Calculated results with some random noise added

| compound | space group | case | functional | remark | result |
|---|---|---|---|---|---|
| gallium nitride | - | v_Ga-mediated Sn_Ga diffusion, q=-2 | approximate HSE06 hybrid DFT | - | migration energy in the (0 0 1) plane 1.98 eV |
| zinc-blende boron arsenide | - | Mo diffusing interstitially, q=0 | approximate r2SCAN meta-GGA | In r2SCAN the search met a form with two or more host atoms on other elements' sites, 2.7 eV under the path's top | 3D migration barrier 3.18 eV |
| hexagonal boron nitride | - | Si diffusing interstitially, q=0, unpaired electrons: 2 | approximate r2SCAN meta-GGA | - | migration energy in the (0 0 1) plane 0.36 eV |
| rutile tin dioxide | - | Ti diffusing interstitially, q=+4 | approximate r2SCAN meta-GGA | The lowest form's or the saddle's largest moves, in the smaller cell and then in HSE06, add up to over 0.8 Å, so HSE06's value is less sure | Em along [0 0 1] 0.38 eV |
| GaAs | F-43m | Cu migration by the interstitial mechanism, zinc-blende, charge +1 | approximate r2SCAN meta-GGA | - | 3D migration barrier 0.28 eV |
| aluminum arsenide | - | Ge diffusing interstitially, q=0 | approximate r2SCAN meta-GGA | - | 3D migration barrier 0.33 eV |
| WC-type tantalum nitride | - | v_Ta-mediated Pd_Ta diffusion | approximate r2SCAN meta-GGA | - | migration energy in the (0 0 1) plane 3.3 eV |
| zinc-blende ZnS | - | v_S-mediated Cl_S diffusion, q=+1 | approximate HSE06 hybrid DFT | - | 3D migration barrier 2.81 eV |
| NiSi | Pnma | B migration by the interstitial mechanism, orthorhombic | approximate r2SCAN meta-GGA | - | Em along [1 0 0] 1.07 eV |
| diamond-cubic carbon | - | Sb diffusing interstitially, q=0, unpaired electrons: 1 | approximate r2SCAN meta-GGA | - | 3D migration barrier 5.3 eV |
| ordered ferroelectric HZO | - | Zn diffusing interstitially, q=0 | approximate r2SCAN meta-GGA | - | Em along [1 0 0] 1.62 eV |
| Cu2O | Pn-3m | In migration by the interstitial mechanism, cuprite, charge +1 | approximate r2SCAN meta-GGA | - | 3D migration barrier 0.23 eV |